{"formula": "La12RhIr6", "sg": "P-3, #147", "xc": "ML-r²SCAN", "bulk modulus [GPa]": 51.6}